Output of a DFT surrogate (not simulated directly)

Compound	Symmetry	System	Theory	Remark	Result
SrMoO4	I4_1/a	Re_Mo defect, at the allowed chemical potentials that minimize its formation energy	ML-r²SCAN with HSE06 band edges	further charges may be stable	defect formation energy with EF halfway between the VBM and CBM -0.2 eV
Na3NbTlAgTeS5	I2_12_12_1	V_S defect, at the allowed chemical potentials that minimize its formation energy	ML-r²SCAN+rVV10 with HSE06 band edges	further charges may be stable	defect formation energy with EF halfway between the VBM and CBM 1.4 eV
Pb3Bi2Te6	C2/m	As_Te defect, at the allowed chemical potentials that minimize its formation energy	ML-r²SCAN with HSE06 band edges	further charges may be stable	defect formation energy with EF halfway between the VBM and CBM 0.4 eV
ScV3O9	P2_1/m	antisite vanadium on the Sc sublattice, at the allowed chemical potentials that minimize its formation energy	ML-r²SCAN with HSE06 band edges	further charges may be stable	defect formation energy with EF halfway between the VBM and CBM 0.0 eV
InTe	R3m	Cu_Te defect, at the allowed chemical potentials that minimize its formation energy	ML-r²SCAN+rVV10 with HSE06 band edges	further charges may be stable	defect formation energy with EF halfway between the VBM and CBM 1.7 eV
Zn3BeO4	I-42m	P_O defect	an ML model of the study of a defect (r²SCAN, against HSE06's band edges)	further charges may be stable	E_form (mid-gap Fermi level, growth conditions favoring the defect) 3.8 eV
MgV3FeSi2O11	P-1	Co_Fe defect, at the allowed chemical potentials that minimize its formation energy	ML-r²SCAN with HSE06 band edges	further charges may be stable	defect formation energy with EF halfway between the VBM and CBM 0.5 eV
SrLiScSe3	P21/m	F on Se's site, in the growth that favours it most	ML-r²SCAN with HSE06 band edges	further charges may be stable	defect formation energy with EF halfway between the VBM and CBM 0.3 eV
Na3BSe2	P21/c	Na vacancy, in the growth that favours it most	ML-r²SCAN with HSE06 band edges	further charges may be stable	defect formation energy with EF halfway between the VBM and CBM 0.5 eV
Cs2Na2Se3O3	P6_3/mmc	V_Se defect, at the allowed chemical potentials that minimize its formation energy	ML-r²SCAN+rVV10 with HSE06 band edges	further charges may be stable	defect formation energy with EF halfway between the VBM and CBM 0.7 eV
Ca2SiSe4	P2_1/m	V_Se defect, at the allowed chemical potentials that minimize its formation energy	ML-r²SCAN+rVV10 with HSE06 band edges	further charges may be stable	defect formation energy with EF halfway between the VBM and CBM 1.7 eV
PtGeSe	Pca2_1	O_Se defect, at the allowed chemical potentials that minimize its formation energy	ML-r²SCAN with HSE06 band edges	further charges may be stable	defect formation energy with EF halfway between the VBM and CBM 1.5 eV